Estimates, from a fitted model

Columns: ML-estimated Debye temperature Θ_D [K]; ML-estimated melting temperature T_m [K]; ML-estimated shear modulus [GPa]
GeIrSe4: 222, 1207, 28.7
cubic GdGaCu3.68Se0.32 (F-43m, No. 216): 292, 1267, 48.6
Zr5Si0.97Ge0.03Sb3: 328, 2195, 69
CaNi2Sn: 280, 1351, 35.9
Pd3Rh: 317, 1749, 65
SrTl4: 113, 811, 11.2
TiB2Ir2: 335, 2036, 117
YGd(PO4)2: 504, 1827, 60